rhombohedral Nb3AsTe3 in R-3m was studied in ML-r²SCAN+rVV10, where its sunlight absorbed by an opaque piece equals 52.2 %.
tetragonal Y5N6 in I4/mmm was studied in ML-DFT (r2SCAN), where its sunlight absorbed by an opaque piece equals 63.8 %.
Within ML-DFT (r2SCAN), hexagonal YbMg3Ti3Ni9Rh5 in P-6m2 is found to have a sunlight absorbed by an opaque piece of 38.3 %.
orthorhombic SrCu6Bi2 in Immm was studied in ML-DFT (r2SCAN), where its sunlight absorbed by an opaque piece equals 40.1 %.
Within ML-DFT (r2SCAN), hexagonal ZrIn12RuPt2 in P63mc is found to have a sunlight absorbed by an opaque piece of 35.6 %.
tetragonal Sm6MnIn in P42/mnm was studied in ML-DFT (r2SCAN), where its sunlight absorbed by an opaque piece equals 39.8 %.
orthorhombic ZrPtZn in Cmcm was studied in ML-DFT (r2SCAN), where its sunlight absorbed by an opaque piece equals 43.5 %.
Within ML-r²SCAN+rVV10, La12As6P3AuS2 in R-3m is found to have a sunlight absorbed by an opaque piece of 65.2 %.
monoclinic Sr5Y6GePt4Rh2 in Cm was studied in ML-DFT (r2SCAN), where its sunlight absorbed by an opaque piece equals 48.4 %.
monoclinic La3PtHg in C2/m was studied in ML-DFT (r2SCAN), where its sunlight absorbed by an opaque piece equals 38.1 %.
Within ML-DFT (r2SCAN), orthorhombic Ca3GaAgRh in Cmmm is found to have a sunlight absorbed by an opaque piece of 36.4 %.
rhombohedral In2GaTe in R3m was studied in ML-r²SCAN+rVV10, where its sunlight absorbed by an opaque piece equals 33.6 %.
Ag3Fe3Ga8 in Immm was studied in ML-DFT (r2SCAN), where its sunlight absorbed by an opaque piece equals 38.4 %.
Within ML-DFT (r2SCAN), tetragonal ScGdZr in P4/nmm is found to have a sunlight absorbed by an opaque piece of 41.4 %.
tetragonal NbCuGa in I4/mmm was studied in ML-DFT (r2SCAN), where its sunlight absorbed by an opaque piece equals 45.9 %.
monoclinic Ba2Mn13AlSi4 in P2/c was studied in ML-DFT (r2SCAN), where its sunlight absorbed by an opaque piece equals 48.5 %.
Within ML-DFT (r2SCAN), TbCo3B2 in P6/mmm is found to have a sunlight absorbed by an opaque piece of 43.6 %.
HfCuAs in P63mc was studied in ML-DFT (r2SCAN), where its sunlight absorbed by an opaque piece equals 48.3 %.
Li2HfAl in F-43m was studied in ML-DFT (r2SCAN), where its sunlight absorbed by an opaque piece equals 43.0 %.
Within ML-DFT (r2SCAN), tetragonal Zr2ZnMg2Al3 in P-4m2 is found to have a sunlight absorbed by an opaque piece of 46.5 %.
Within ML-r²SCAN+rVV10, cubic BaSnSb12Pt4 in Im-3 is found to have a sunlight absorbed by an opaque piece of 43.8 %.
Within ML-DFT (r2SCAN), BaCu2Au in Pbcn is found to have a sunlight absorbed by an opaque piece of 41.4 %.
Within ML-DFT (r2SCAN), orthorhombic Y2MnSe in Cmcm is found to have a sunlight absorbed by an opaque piece of 53.2 %.
tetragonal Ba3Co4Ga4 in I-42m was studied in ML-DFT (r2SCAN), where its sunlight absorbed by an opaque piece equals 46.9 %.